Task: estimate the ML-DFT-r2SCAN result for the (202̄1) surface plane of V₂PdTa [P6₃/mmc, hexagonal].
Answer: surface energy per unit area 2.50 J/m^2

Task: estimate the ML-DFT-r2SCAN result for the (101) surface plane of HfIn₃ [P4/mcc, tetragonal].
Answer: surface energy per unit area 0.87 J/m^2

Q: What does ML-DFT-r2SCAN give for the (111) surface plane of Mn₃TiO [Pm3̄m, cubic]?
A: The surface energy per unit area is 1.57 J/m^2.

Task: estimate the ML-DFT-r2SCAN result for the (100) surface plane of Mo₂Si [Fddd, orthorhombic].
Answer: surface energy per unit area 2.69 J/m^2

Task: estimate the ML-DFT-r2SCAN result for the (001) surface plane of Co₂RuNi₂ [I4/mmm, tetragonal].
Answer: surface energy per unit area 2.46 J/m^2

Q: What does ML-r2SCAN+rVV10 give for the (10-1) surface of CuAu3Te4 [C2/m]?
A: The surface energy per unit area is 0.33 J/m^2.

Q: What does ML-DFT-r2SCAN give for the (110) surface of TaNb4Ge3 [I4/mcm]?
A: The surface energy per unit area is 2.13 J/m^2.

Q: What does ML-DFT-r2SCAN give for the (201) surface of Ba3PbMg4F16 [Cm]?
A: The surface energy per unit area is 0.60 J/m^2.

Task: estimate the ML-DFT-r2SCAN result for the (130) surface of ZrMoBC [Cmcm].
Answer: surface energy per unit area 2.24 J/m^2

Task: estimate the ML-DFT-r2SCAN result for the (110) surface plane of Ba₉HgPdF₂₉ [P2₁3, cubic].
Answer: surface energy per unit area 0.42 J/m^2

Q: What does ML-r2SCAN+rVV10 give for the (010) surface plane of LaGeO₃Cl [C2/m, monoclinic]?
A: The surface energy per unit area is 0.73 J/m^2.

Q: What does ML-r2SCAN+rVV10 give for the (11̄1) surface plane of Sc₂O₂NCl₅ [P1̄, triclinic]?
A: The surface energy per unit area is 0.17 J/m^2.

Q: What does ML-r2SCAN+rVV10 give for the (112̄1) surface plane of ZnSe [P6₂22, hexagonal]?
A: The surface energy per unit area is 0.54 J/m^2.

Q: What does ML-DFT-r2SCAN give for the (101) surface of Nb2AgIr [P42/mmc]?
A: The surface energy per unit area is 2.18 J/m^2.

Task: estimate the ML-DFT-r2SCAN result for the (010) surface plane of Mn₂O₃ [Cmcm, orthorhombic].
Answer: surface energy per unit area 0.75 J/m^2

Task: estimate the ML-DFT-r2SCAN result for the (10-13) surface of SrAgP [P63/mmc].
Answer: surface energy per unit area 0.85 J/m^2